Surrogate-model predictions for known or invented materials (not simulated directly):

ML-r2SCAN+rVV10 predicts that ScOSb2 in I41/amd has an interband ε2 (5 eV) of 6.31.